All values below are estimates from a machine-learned model of what the named method would give, not calculations or measurements. Some random noise has been added.

Applied to Tl(0001) bonded to B-terminated CuAl2-structured W₂B(001) with oxygen at a dose of 1.1e15 cm^-2 in between (remark: this method has passed no lab check, and failed one on pairs that react), ML-estimated r2SCAN+rVV10 gives the interfacial work of separation (both surfaces relaxed, impurity retained by the one that binds it more strongly) as 1.0 J/m².
Note that the ML-estimated r2SCAN+rVV10 relaxed separation work for the Sn(100)/orthorhombic perovskite-structured LaGaO₃(120) junction incorporating fluorine at a dose of 1.4e15 cm^-2 (remark: this method failed a lab check: a work of adhesion's change between two substrates) is 1.2 J/m².
For Y(0001) on ZrO₂(001) (tetragonal zirconia type) with 7.0 boron atoms per square nanometre between them (remark: not checked against measurements), the relaxed separation work at the ML-estimated r²SCAN level of theory is 1.34 J/m².
With exchange and correlation described by ML-estimated r2SCAN+rVV10, the interfacial work of separation for α-MoB-structured MoB(110) covered first with 2.7e14 chlorine atoms per square centimetre and then with Ag(111) (remark: this method has passed no lab check, and failed one on pairs that react) is about 1.2 J/m².
We report the ML-estimated r2SCAN+rVV10 relaxed separation energy per unit area for Pd(111) on ZrO₂(001) (tetragonal zirconia type) with 5.2 chlorine atoms per square nanometre trapped beneath the film (remark: this method failed a lab check: a work of adhesion's change between two substrates) as about 0.39 J/m².
Result for the CuZn(110)/rock salt-structured MgO(110) boundary decorated with sulfur at a dose of 2.7e14 cm^-2 (remark: this method failed a lab check: a work of adhesion's change between two substrates), ML-estimated r2SCAN+rVV10 level, film-substrate work of separation (including relaxation, with the impurity remaining on the surface where it is more stable): 1.4 J/m².
The short answer is that the ML-estimated r2SCAN+rVV10 impurity-modified work of separation for TiN(001)/TaN(10-10) (tungsten carbide type) with oxygen at an areal density of 7.1 nm^-2 between film and substrate (remark: this method has passed no lab check, and failed one on pairs that react) is 1.4 J/m².
[ML-estimated r²SCAN] The film-substrate work of separation (including relaxation, with the impurity remaining on the surface where it is more stable) for Sb(0001) on calcium hexaboride-structured YB₆(111) with 3.5 sulfur atoms per square nanometre trapped beneath the film (remark: not checked against measurements) is about 0.16 J/m².
